Calculated results with some random noise added

compound & system & theory & transition level above valence band (+1/0) [eV] \\
\hline
monoclinic HfO2 & Lu_Hf-Nb_Hf pair & approximate HSE06 & 0.38 \\